Rough figures, taken from calculations and perturbed at random

zinc-blende boron arsenide, Si interstitial migration, charge state 0 by approximate r2SCAN meta-GGA => migration barrier (in all three dimensions) 1.48 eV